Surrogate-model predictions

bixbyite Y2O3, arsenic atom occupying an oxygen site paired with a Zn_Y substitution / ML-HSE06 (remark: shallow levels aren't counted) / CBM-referenced depth of ε(+1/0) 3.19 eV
4H-SiC (P63mc), B_Si-N_i complex / ML-HSE06 (remark: shallow levels aren't counted) / energy of the +2/+1 transition below the conduction band bottom 2.87 eV
wurtzite BeO, Si on Be's site next to interstitial H / surrogate HSE06 (remark: shallow levels aren't counted) / transition level below conduction band (+1/-1) 2.36 eV
monoclinic ZrO2 (P21/c), indium at a zirconium site beside iodine substituting for oxygen / estimated HSE06 (remark: shallow levels aren't counted) / ε(0/-2) measured down from the conduction band edge 0.35 eV
wurtzite AlN, As on the N sublattice adjacent to the B-on-Al substitution / surrogate HSE06 (remark: shallow levels aren't counted) / energy of the +2/+1 transition below the conduction band bottom 4.41 eV
monoclinic HfO2 (P21/c), single Y atom replacing Hf and the Be-on-Hf substitution on neighbouring sites / ML-predicted HSE06 (remark: shallow levels aren't counted) / transition level below conduction band (-1/-3) 3.77 eV
A-La2O3, Al_La-Fe_i complex / surrogate HSE06 (remark: shallow levels aren't counted) / transition level below conduction band (+4/+3) 4.31 eV
β-Si3N4 (P63/m), Na_i defect in the first coordination shell of Ge occupying one Si site / ML-predicted HSE06 (remark: shallow levels aren't counted) / ε(+1/-1) measured down from the conduction band edge 1.99 eV
zinc-blende GaP, nearest-neighbor pair of zirconium at a gallium site and zinc substituting for gallium / ML-predicted HSE06 (remark: shallow levels aren't counted) / CBM-referenced depth of ε(0/-1) 0.09 eV
ZrSiO4 (I41/amd), substitutional Y on the Zr site immediately neighbouring P substituting for Zr / ML-predicted HSE06 (remark: shallow levels aren't counted) / distance of the 0/-2 level below the conduction band 1.56 eV
cubic BN, complex of Cl replacing a N atom and S in place of one N atom / ML-estimated HSE06 (remark: shallow levels aren't counted) / transition level below conduction band (+1/0) 0.05 eV
alpha-SnO, N on O's site next to Ti on Sn's site / ML-HSE06 (remark: shallow levels aren't counted) / transition level below conduction band (0/-1) 0.38 eV
θ-Al2O3, Zr in place of one Al atom next to a Fe atom at an interstitial site / surrogate HSE06 (remark: shallow levels aren't counted) / transition level below conduction band (+3/+2) 5.12 eV
zinc-blende InP, extra F atom between lattice sites as a nearest neighbour of N substituting for P / estimated HSE06 (remark: shallow levels aren't counted) / +1/-1 transition level relative to the CBM (downward) 0.89 eV
α-quartz SiO2, Ca_Si-Cu_i pair / surrogate HSE06 (remark: shallow levels aren't counted) / 0/-1 level below the conduction band minimum 4.94 eV
sinoite (Si2N2O), B on Si's site next to Te on N's site / ML-estimated HSE06 (remark: shallow levels aren't counted) / +1/0 thermodynamic level below the CBM 5.11 eV